LiVAs7S14O3 [#62]; ML-r2SCAN+rVV10; static relative permittivity 10
AgMnF4 [#15]; ML-r2SCAN+U and HSE06; static relative permittivity 8
Al4CdSb2O10 [P-1]; ML-DFT (r2SCAN); static relative permittivity 8
CaHo2O4 [#15]; ML-r2SCANh; static relative permittivity 16
TlSbAs2S6 [#4]; ML-DFT (r2SCAN); static relative permittivity 19
NaBa3NbO6 [#167]; ML-DFT (r2SCAN); static relative permittivity 21
Al4Cr8SiGe2O24 [#38]; ML-DFT (r2SCAN); static relative permittivity 10
CaTiN2 [Pbca]; ML-DFT (r2SCAN); static relative permittivity 22
Ca3Ga2As4 [#58]; ML-r2SCANh; static relative permittivity 17
NiBiF5 [#2]; ML-r2SCAN+U and HSE06; static relative permittivity 12
Sr2PdHfO6 [#11]; ML-DFT (r2SCAN); static relative permittivity 29
MnMoF6 [R-3]; ML-r2SCAN+U and HSE06; static relative permittivity 6.3
MnAsO2At [#11]; ML-DFT (r2SCAN); static relative permittivity 14
Mn4SiO10 [#136]; ML-r2SCANh; static relative permittivity 18
Ag8GeS6 [Pna21]; ML-r2SCAN and r2SCAN+rVV10; static relative permittivity 15
IrSnS [#14]; ML-DFT (r2SCAN); static relative permittivity 26